ML-RPBE predicts that a (11-20)-oriented surface of GaGe<sub>6</sub>Ni<sub>3</sub>Pt<sub>6</sub>Sn<sub>2</sub> in P6<sub>3</sub>mc, hexagonal has a RPBE adsorption energy of H of -0.2 eV.

ML-RPBE predicts that the (201) surface of LaNi2Sn in Pnma has a RPBE adsorption energy of H of -0.7 eV.

ML-RPBE gives a (100)-oriented surface of Al<sub>2</sub>O<sub>4</sub>Zn in Fd-3m, cubic a RPBE adsorption energy of H of -0.2 eV.

ML-r²SCAN gives a (001)-oriented surface of SSc<sub>4</sub>Se<sub>2</sub>Si in P2/m, monoclinic a DFT-r2SCAN NH<sub>3</sub> adsorption energy of -1.2 eV.

ML-RPBE predicts that a (100)-oriented surface of BaLaN<sub>6</sub>Re<sub>2</sub> in P4/mmm, tetragonal has a RPBE adsorption energy of N of 0.4 eV.

ML-RPBE gives a (0001)-oriented surface of BaCu in P6<sub>3</sub>/mmc, hexagonal a RPBE adsorption energy of O of -1.7 eV.

an ML model of the study of adsorption in HSE06 (starting from r²SCAN's structures) gives a (001)-oriented surface of AuPd<sub>3</sub>Ti<sub>2</sub> in P4mm, tetragonal a F adsorption energy (HSE06) of -0.6 eV.

ML-r²SCAN gives a (11-22)-oriented surface of BaMg<sub>3</sub>Pt<sub>2</sub> in P6/mmm, hexagonal a DFT-r2SCAN CH<sub>3</sub> adsorption energy of 0.4 eV.